Estimated by a model fitted to DFT

{"formula": "P63/mmc Ti2AlN(0001) on R-3 ZnTiO3(0001)", "xc": "ML-estimated r²SCAN+rVV10", "remark": "this method failed a lab check: work of separation", "ideal work of separation (W_sep) [J m⁻²]": 3}